Estimated by a model fitted to DFT

formula & case & functional & binding energy (positive means attraction) for Na$_{\mathrm{B}}^{2-}$ + Zn$_{\mathrm{B}}^{-}$ -> (Na$_{\mathrm{B}}$-Zn$_{\mathrm{B}}$)$^{3-}$ [eV] \\
\hline
zinc-blende BAs & defect pair of boron-site sodium and boron-site zinc & estimated HSE06 & -0.79 \\